Estimates for ideal, clean interfaces

estimated r2SCAN+rVV10 gives I-4 Ni3P(100) on I-4 Cu2ZnGeTe4(001) (remark: this method failed a lab check: work of separation) an ideal work of separation (W_sep) of 2.21 J/m². estimated r2SCAN+rVV10 predicts that orthorhombic SiS2(100) with a rhombohedral Y2C(0001) overlayer (remark: this method failed a lab check: work of separation) has an ideal work of separation (W_sep) of 1.72 J/m². estimated r2SCAN+rVV10 gives Fm-3m LaH2(111) on Fm-3m HfO2(111) (remark: this method failed a lab check: work of separation) an ideal work of separation (W_sep) of 1.05 J/m². estimated r2SCAN+rVV10 gives tetragonal BaCu2O2(100) with a tetragonal Pd4S(100) overlayer (remark: this method failed a lab check: work of separation) an ideal work of separation (W_sep) of 1.79 J/m². estimated r2SCAN+rVV10 predicts that hexagonal NbB2(11-20) with a B2 YAg(110) overlayer has an ideal work of separation (W_sep) of 3.14 J/m². estimated r2SCAN+rVV10 predicts that rhombohedral Sr2NI(0001) with a rock-salt ThSe(100) overlayer (remark: this method failed a lab check: work of separation) has an ideal work of separation (W_sep) of 0.31 J/m². estimated r2SCAN+rVV10 gives P63/mmc La(0001) on I-42d CaGeN2(001) (remark: this method failed a lab check: work of separation) an ideal work of separation (W_sep) of 2.55 J/m². estimated r2SCAN+rVV10 gives Pnma NiSi(001) on Pnma Sr2Si(100) (remark: this method failed a lab check: work of separation) an ideal work of separation (W_sep) of 1.87 J/m². estimated r2SCAN+rVV10 gives mullite-type Bi2Al4O9(100) with a tetragonal AlInAs2(112) [zincblende (110)] overlayer an ideal work of separation (W_sep) of 0.77 J/m². estimated r2SCAN+rVV10 predicts that Fm-3m Co(100) on I4/mmm Ba2HfS4(001) (remark: this method failed a lab check: work of separation) has an ideal work of separation (W_sep) of 1.35 J/m². estimated r2SCAN+rVV10 gives orthorhombic Ag2GeS3(100) with a cubic CdTe(110) overlayer an ideal work of separation (W_sep) of 0.26 J/m². estimated r2SCAN+rVV10 gives Pa-3 ZnSe2(110) on Fm-3m Na2Te(110) an ideal work of separation (W_sep) of 0.61 J/m². estimated r2SCAN+rVV10 gives fcc Ag(111) with an orthorhombic Ag3Sn(021) overlayer an ideal work of separation (W_sep) of 1.96 J/m². estimated r2SCAN+rVV10 predicts that trigonal La2O3(0001) with a trigonal SiO2(01-11) overlayer has an ideal work of separation (W_sep) of 2.7 J/m². estimated r2SCAN+rVV10 gives orthorhombic ScGe2(021) with a rock-salt InTe(111) overlayer an ideal work of separation (W_sep) of 1.16 J/m². estimated r2SCAN+rVV10 predicts that P6/mmm YCo5(0001) on Pm-3n Nb3Sn(111) has an ideal work of separation (W_sep) of 4.06 J/m².